Estimates, from a fitted model

For each compound: ML-estimated band gap [eV]; ML-estimated Debye temperature θ_D [K]; ML-estimated static permittivity; ML-estimated highest Γ-point phonon frequency [cm⁻¹]; ML-estimated formation enthalpy [eV/atom]
Te₀.₉₅W₀.₀₅O₃ | 3.16, 511, 15, 880, -1.09
RbCeAs₂O₆ | 2.92, 276, 9, 888, -2.29
Ag0.65Bi0.45I1.8F0.2 | 1.53, 107, 16, 213, -0.48
K₀.₅Cs₄.₅BiP₄Se₁₂ | 1.84, 131, 10, 485, -0.74
K2Ga2GeS6 | 3.21, 236, 8, 454, -1.07
KSF₅ | 6.59, 194, 5.5, 727, -2.11
In₅Se₅I | 1.24, 172, 22, 213, -0.59
Ba₁.₅Sr₀.₅AsO₄ | 4.83, 333, 16, 814, -2.73
HoZnO₃ (holmium zinc oxide) (space group No. 185) | 3.83, 419, 12, 656, -2.85
ZrInAgSe₄ (zirconium indium silver selenide) | 1.07, 181, 21, 243, -0.91
LiIn₂CuTe₄ (lithium indium copper telluride) | 1.22, 187, 11, 319, -0.51
KBaCO₃F | 6.29, 297, 12, 1428, -2.63
Zn(YS₂)₂ | 2.78, 312, 12, 359, -1.99
Ba₀.₇Sr₁.₃ZnWO₆ | 3.60, 364, 25, 846, -2.72
Sr₄V₂(Te₂O₇)₃ | 2.90, 301, 15, 871, -2.05
K₂Cd₀.₉₅Mg₀.₀₅S₂O₆ | 5.30, 309, 7.7, 1025, -1.78
Tl2Sb4O11 (space group Pnna) | 2.94, 329, 15, 788, -1.50
Li₀.₅₅₂Mn₀.₀₄₈Si₂As₂ | 1.43, 332, 14, 513, -0.26
Co₃NaSn₂O₆ (cobalt sodium tin oxide) (space group No. 15) | 1.68, 347, 15, 666, -1.48
Se₂P₂S₇ | 2.33, 184, 6.7, 589, -0.16
AgAl₀.₉₉Ga₀.₀₁Te₂ (silver aluminum gallium telluride) | 2.20, 186, 9, 317, -0.43
Li₂GeSe₃ | 2.17, 228, 9, 397, -0.88
Mg₂RbBa₂HoS₆ | 3.35, 267, 12, 349, -2.07
Al0.7In0.3N | 3.69, 661, 10, 770, -1.14